Crystal, Theory, Remark, Electron barrier from the first layer into the second [eV]
β-AlGaO3/β-AlIn0.5Ga0.5O3 interface on β-Al0.5Ga1.5O3(001), an ML model of a dielectric-dependent hybrid with spin–orbit coupling, this method failed a lab check, -0.8